{"formula": "1L-GaS in contact with HfN(100)", "xc": "ML-r2SCAN+rVV10 with HSE06 band edges", "remark": "this method failed a lab check", "electron barrier [eV]": 0.57}
{"formula": "junction between CaSn₀.₇₅Hf₀.₂₅O₃ and LaGaO₃, coherently strained to (001)-oriented LaScO₃", "xc": "an ML model of a dielectric-dependent hybrid with spin–orbit coupling", "remark": "this method failed a lab check", "hole barrier from the first layer into the second [eV]": -0.64}
{"formula": "LaZn5 on Si(001), with segregated N", "xc": "ML-DFT-r2SCAN", "interface energy [J/m²]": 0.46}
{"formula": "C₂NbTa", "sg": "R3m", "xc": "ML-DFT-r2SCAN", "remark": "without LO-TO splitting", "highest zone-center phonon frequency [cm-1]": 698}
{"formula": "HfMgNiSn", "sg": "F4̄3m", "xc": "ML-DFT-r2SCAN", "bulk modulus [GPa]": 113}
{"formula": "junction between Ga₀.₅₆₂₅Al₀.₄₃₇₅As and In₀.₃₁₂₅Al₀.₂₅Ga₀.₄₃₇₅As₀.₈₁₂₅Sb₀.₁₈₇₅, coherently strained to (001)-oriented GaAs", "xc": "ML-HSE06 with spin–orbit coupling", "remark": "this method failed a lab check", "hole barrier from the first layer into the second [eV]": -0.55}
{"formula": "CsNdO2", "sg": "P63/mmc", "xc": "ML-DFT-r2SCAN", "hole mass [m_e]": 2.81}
{"formula": "ITl(111)", "sg": "Cmcm", "case": "from the bulk band edges", "xc": "ML-r2SCAN+rVV10", "ionization energy [eV]": 5.71}